Machine-learning estimates, not calculations

According to estimated r²SCAN+rVV10, the interface between W(110) and B-terminated YB<sub>2</sub>(0001) (aluminium diboride structure) (remark: this method has passed no lab check, and failed one on pairs that react) has a work of separation of 6.55 J/m².
At the estimated r²SCAN+rVV10 level, a TaC(100) (Fm-3m)/ZrO<sub>2</sub>(110) (P2<sub>1</sub>/c) stack (remark: this method failed a lab check: work of separation) shows a work of separation of 1.29 J/m².
At the estimated r²SCAN+rVV10 level, an InGa<sub>3</sub>N<sub>4</sub>(010) (Cm) [wurtzite (11-20)]/NaMgF<sub>3</sub>(010) (Pnma) stack shows a work of separation of 1.5 J/m².
According to estimated r²SCAN+rVV10, a LiGa(111) (Fd-3m)/VIr<sub>3</sub>(110) (Pm-3m) stack has a work of separation of 3.7 J/m².
At the estimated r²SCAN+rVV10 level, a HfTe<sub>5</sub>(010) (Cmcm)/Mg<sub>2</sub>Ge(111) (Fm-3m) stack (remark: this method failed a lab check: work of separation) shows a work of separation of 0.41 J/m².
At the estimated r²SCAN+rVV10 level, the interface between CoAl(110) and SrO-terminated SrTiO<sub>3</sub>(001) (cubic perovskite structure) (remark: this method failed a lab check: a work of adhesion's change between two substrates) shows a work of separation of 0.84 J/m².
At the estimated r²SCAN+rVV10 level, an Ag(100) (Fm-3m)/SrMg<sub>2</sub>As<sub>2</sub>(0001) (P-3m1) stack (remark: this method failed a lab check: work of separation) shows a work of separation of 1.16 J/m².
At the estimated r²SCAN+rVV10 level, a LaScO<sub>3</sub>(111) (Pnma)/Ag<sub>3</sub>AsS<sub>4</sub>(010) (Pmn2<sub>1</sub>) stack shows a work of separation of 0.66 J/m².